{"compound": "a-Si₀.₇₄Y₀.₂₂Ti₀.₀₄O₁.₈₉", "method": "ML-r2SCAN meta-GGA", "remark": "a learned potential made the glass", "energy of formation per atom [eV atom⁻¹]": -3.11}
{"compound": "amorphous magnesium silicon titanium oxynitride (Mg₀.₄₈Si₀.₃₂Ti₀.₂O₀.₉₉₅N₀.₃₅)", "method": "ML-r2SCAN meta-GGA", "remark": "a learned potential made the glass", "energy of formation per atom [eV atom⁻¹]": -2.46}
{"compound": "amorphous silicon tantalum oxynitride (Si₀.₈₈Ta₀.₁₂O₁.₅₂₄N₀.₃₅₇)", "method": "ML-r2SCAN meta-GGA", "remark": "a learned potential made the glass", "energy of formation per atom [eV atom⁻¹]": -2.47}
{"compound": "amorphous Ge88Ta12 oxide", "method": "ML-r2SCAN meta-GGA", "remark": "a learned potential made the glass", "energy of formation per atom [eV atom⁻¹]": -2.23}
{"compound": "a-Te₀.₈₇As₀.₁₃", "method": "ML-r²SCAN+D3", "remark": "a learned potential made the glass", "energy of formation per atom [eV atom⁻¹]": 0.12}
{"compound": "a-Si₀.₅₅Al₀.₂₆Sc₀.₁₅Ti₀.₀₄O₁.₈", "method": "ML-r2SCAN meta-GGA", "remark": "a learned potential made the glass", "energy of formation per atom [eV atom⁻¹]": -3.08}
{"compound": "amorphous silicon lanthanum oxynitride (Si₀.₅La₀.₅O₀.₉₃N₀.₅₄₆)", "method": "ML-r2SCAN meta-GGA", "remark": "a learned potential made the glass", "energy of formation per atom [eV atom⁻¹]": -2.62}
{"compound": "amorphous Se89Y11 oxide", "method": "ML-r2SCAN meta-GGA", "remark": "a learned potential made the glass", "energy of formation per atom [eV atom⁻¹]": -1.66}
{"compound": "amorphous Ti51As44Al5 oxide", "method": "ML-r2SCAN meta-GGA", "remark": "a learned potential made the glass", "energy of formation per atom [eV atom⁻¹]": -2.47}
{"compound": "a-Te₀.₃Se₀.₂₈Ga₀.₁₇Sb₀.₁₅As₀.₁", "method": "ML-r²SCAN+D3", "remark": "a learned potential made the glass", "energy of formation per atom [eV atom⁻¹]": -0.21}
{"compound": "amorphous Si46Ti43Ta11 oxynitride with 39% N", "method": "ML-r2SCAN meta-GGA", "remark": "a learned potential made the glass", "energy of formation per atom [eV atom⁻¹]": -2.15}
{"compound": "amorphous silicon-antimony-sulfur (30 at.% Si, 20 at.% Sb and 50 at.% S)", "method": "ML-r²SCAN+D3", "remark": "a learned potential made the glass", "energy of formation per atom [eV atom⁻¹]": -0.41}